Zr6Ti4Al17Co10Cu (space group Amm2, #38) / ML-r2SCAN / Q_LSP (−ε′/ε″) at 633 nm 0.01